A fitted model's guesses for possibly hypothetical materials:

Formula & Space group & System & Method & Surface energy [J m⁻²] \\
\hline
PdTe & P42/mmc & (111) surface & ML-DFT-r2SCAN & 0.5 \\
Sc6NiS4 & P4/m & (100) surface & ML-DFT-r2SCAN & 1.0 \\
orthorhombic ordered Hf$_{2.5}$Ti$_{2.5}$Ge$_{3}$ & Amm2 & (010) facet & ML-DFT-r2SCAN & 2.0 \\
rhombohedral ZnRh$_{2}$SiS$_{6}$ & R-3m & (0001) facet & ML-DFT-r2SCAN & 0.2 \\
tetragonal Zr$_{4}$Ga$_{3}$Ni$_{2}$Ge$_{2}$As & P4/mmm & (112) facet & ML-DFT-r2SCAN & 1.4 \\
orthorhombic Ti$_{6}$GaSnO & Pmn2$_{1}$ & (010) facet & ML-DFT-r2SCAN & 1.8 \\
monoclinic Sc$_{4}$Nb$_{2}$N$_{3}$S$_{3}$ & C2/c & (100) facet & ML-DFT-r2SCAN & 1.3 \\
Sr6Te2Se3S & C2/m & (131) surface & ML-r2SCAN+rVV10 & 0.5 \\
orthorhombic Sr$_{3}$Zn$_{4}$Ge$_{4}$ & Immm & (100) facet & ML-DFT-r2SCAN & 0.9 \\
triclinic Fe$_{2}$Al$_{5}$Ge$_{3}$ & P1 & (1-10) facet & ML-DFT-r2SCAN & 1.2 \\
tetragonal Ca$_{2}$AgZn$_{3}$Ge$_{4}$ & P-4m2 & (100) facet & ML-DFT-r2SCAN & 0.8 \\
monoclinic TiTaN & P2$_{1}$/m & (010) facet & ML-DFT-PBEsol & 2.7 \\